Rough figures, taken from calculations and perturbed at random

BN, +1 state of Cu in interstitial configuration, zinc-blende by approximate r2SCAN -> hopping barrier for long-range diffusion (in all three dimensions) 0.37 eV
c-Si, nearest-neighbour configuration of the C_Si substitutional defect and the C_Si substitutional defect by approximate HSE06 -> transition level below conduction band (-1/-2) 0.76 eV